Machine-learning estimates for known or invented materials (not calculations).

When Ge44S34Te22 glass is calculated with ML-r2SCAN+rVV10 (remark: a learned potential made the glass), the ΔEf is -0.08 eV/atom.
When Hf2Zr3Ta21V14 (P3m1) is calculated with ML-r2SCAN, the ΔEf is 0.02 eV/atom.
We ran ML-r2SCAN+rVV10 on 1L-ZrS2/1T-TaS2 and found that its unrelaxed separation energy per unit area is 0.25 J/m².
We ran ML-r2SCAN on a (100)-oriented Ca4AlNbO8 surface (P21/c) (from the bulk band edges) and found that its ionization potential is 5.05 eV.
When Na3BiSb2Se6 (P-1) (at 300 K) is calculated with ML-r2SCAN, the lattice thermal conductivity κ_pure of isotopically pure material is 0.70 W/(m·K).
When BiNbO4 (Pbcn) is calculated with ML-r2SCAN (remark: without LO-TO splitting), the highest-frequency Γ mode without LO–TO splitting is 832 1/cm.
We ran ML-r2SCAN+rVV10 with HSE06 band edges on the SrSiO3(10-1) [C2/c]/TeO2(100) [P41212] heterojunction and found that its band offset VBM(film) − VBM(substrate) is -1.28 eV.
We ran ML-r2SCAN on InSbPtRh2 (Cm) and found that its estimated energy gap is 0.00 eV.